The following values are all machine-learning estimates of the named functional's results, rather than calculations or measurements. Some random noise has been added.

The estimated r2SCAN+rVV10 data give the relaxed adhesion energy (work per area to split the interface, minimized over which surface keeps the impurity) for a layer of W(110) on a substrate of C-ended W2C(110) (ζ-Fe2N structure) with S at 13.8 atoms per nm² sandwiched between them (remark: this method has passed no lab check, and failed one on pairs that react) as 1.09 J/m².
The estimated r2SCAN+rVV10 functional places the work of separation after relaxation for Mg(0001) on W-ended W2B(001) (CuAl2 structure) with H at a dose of 5.4e14 cm^-2 between them (remark: this method has passed no lab check, and failed one on pairs that react) at 2.2 J/m².
With exchange and correlation described by estimated r2SCAN, the work of separation for the Ir(001)/anti-CdI2-type Nb2C(01-11) junction incorporating S at a coverage of 0.17 ML (remark: not checked against measurements) is 3.31 J/m2.
We report the estimated r2SCAN+rVV10 work of separation (relaxed separated slabs minus the joined interface, per unit area, with the impurity on its preferred side) for an interface holding Si at 1.17 monolayer coverage between In(101) and tetragonal zirconia-type HfO2(101) (remark: this method failed a lab check: a work of adhesion's change between two substrates) as 0.7 J/m².
The estimated r2SCAN+rVV10 prediction for the work of adhesion (energy per area to part the interface into relaxed surfaces, leaving the impurity where the energy is lower) of Sn(100) in contact with rock salt-type VN(001) across an interface containing 2.7e14 atoms/cm² of C (remark: this method has passed no lab check, and failed one on pairs that react) is about 1.6 J/m².
Note that the estimated r2SCAN relaxed work of separation (cost per unit area of detaching the film, with the impurity on the more favourable face) for an overlayer of Cu(001) on α-cristobalite-type SiO2(101) with 9.8 atoms of Si per square nanometre at the buried interface (remark: not checked against measurements) is 0.2 J/m2.
Estimated r2SCAN relaxed film-substrate work of separation for the Au(001)/rutile-type IrO2(100) interface after the addition of 5.9 atoms/nm² of N (remark: not checked against measurements): 0.0 J/m².
The work of separation obtained with estimated r2SCAN+rVV10 for Ni(111) on IrO2(110) (rutile structure) with Ti at a dose of 8.8e14 cm^-2 between them (remark: this method has passed no lab check, and failed one on pairs that react) is 3.0 J/m2.
Estimated r2SCAN predicts the relaxed film-substrate work of separation for Ag(111) in contact with HfO2(111) (baddeleyite structure) across an interface containing Cl at 0.57 monolayer coverage (remark: not checked against measurements) to be 0.1 J/m2.
Question: For the interface between NiAl(110) and baddeleyite-type HfO2(111) containing Cr impurities at 2.1e14 cm⁻² (remark: not checked against measurements), what is the relaxed work of separation in estimated r2SCAN? Answer: 0.8 J/m².
Here the interfacial work of separation for the Ag(111)/fluorite-type CoSi2(111) stack with an amount of O equivalent to 0.17 ML between the layers (remark: not checked against measurements) is given by estimated r2SCAN as 1.1 J/m2.
If estimated r2SCAN is used for the Sn(100)/orthorhombic perovskite-type LaGaO3(120) interface after the addition of N at an areal density of 11.5 nm^-2 (remark: not checked against measurements), the resulting interfacial work of separation is about 0.00 J/m2.
With the estimated r2SCAN+rVV10 functional, the relaxed separation work (lower of the values for leaving the impurity on the film or on the substrate) for the Ni(111)/baddeleyite-type HfO2(001) interface after the addition of B impurities at 1.0e15 cm⁻² (remark: this method failed a lab check: a work of adhesion's change between two substrates) works out to 2.3 J/m2.
For Au(001) on V-ended VB2(0001) (aluminium diboride structure) with Cl at 2/3 monolayer coverage trapped beneath the film (remark: this method has passed no lab check, and failed one on pairs that react), the estimated r2SCAN+rVV10 relaxed separation work (lower of the values for leaving the impurity on the film or on the substrate) is 0.5 J/m².
The estimated r2SCAN result for the relaxed adhesion energy (work per area to split the interface, minimized over which surface keeps the impurity) of the Na(110)/Si-ended CoSi(111) (FeSi structure) stack with Ti at 3.8 atoms per nm² between the layers (remark: not checked against measurements) is about 1.1 J/m².
